CrFeN in Pnma
functional: ML-r2SCAN
E: 315 GPa